Estimates for ideal, clean interfaces

| Crystal | Functional | W_sep [J/m^2] |
|---|---|---|
| CaNb₂O₄ (010) deposited on CuAlS₂ (101) | estimated r2SCAN+rVV10 | 0.95 |
| Pm-3m Cu3Au(111) on I4/mmm NbGa3(001) | estimated r2SCAN+rVV10 | 2.8 |